Machine-learning estimates, not calculations

Calculations on Sn substituting for Al next to Zr in place of one Al atom in α-Al2O3 with surrogate HSE06 (remark: shallow levels aren't counted) yield a (+2/0) level measured from the valence band maximum of 4.81 eV. Calculations on vanadium at an interstitial site neighboring silicon incorporated on the hafnium sublattice in HfO₂ (Pca2₁, orthorhombic) with ML-HSE06 (remark: shallow levels aren't counted) yield a transition level above valence band (+1/0) of 4.19 eV.